{"formula": "Li2Ta8GeO23", "sg": "C2/c, No. 15", "xc": "ML-r2SCAN", "predicted band gap [eV]": 3.75}